Estimates, from a fitted model

# ML-estimated H_V [HV]; ML-estimated enthalpy of formation [eV/atom]
CaAu0.7Cu0.3As | 303, -0.84
As4Se10 | 48.6, -0.08
Yb5Cd3 | 102, -0.32
Ti2Al0.7Sn0.3C [P63/mmc, #194] | 546, -0.77
YbP6 | 562, -0.49
CeTiV | 234, -0.02
PbTe2O5 | 216, -1.18
Sb8Pt9 | 362, -0.53
Pb4CoSMnNi [Pm-3m, #221] | 181, -0.13
Nb2MoGa4 [Immm, #71] | 648, -0.33
Ni2.97Co0.03C | 730, 0.03
O(MnB)2 | 1454, -0.98
V3Ir7 | 627, -0.40
MoGe | 715, -0.20
TaY3Co8 | 705, -0.23
SiC0.92Ge0.08 | 2727, -0.32
NiPt2 | 180, -0.07
Ti2Al0.92Sn0.08C | 517, -0.74
Nb10Si7 | 1401, -0.68
NdCrB4 | 2400, -0.62
In6NiAu3 | 288, -0.23
BaAgGaS3 | 224, -1.30
ScNi3C | 709, -0.40
Lu2Re2O7 | 1373, -2.66
Ni2MnIn0.9Mg0.1 | 277, -0.24
Zr2Fe0.21Ni0.79 | 593, -0.33
TiTaVWMo | 583, -0.09
Sc0.9Zr0.1C0.99 | 1586, -0.74
Br1.6Cr0.4FeGe | 233, -0.51
Hf2NaCrTe6 | 191, -0.83
C0.985Si0.015 | 9407, -0.02
C7Ce12Si | 492, -0.48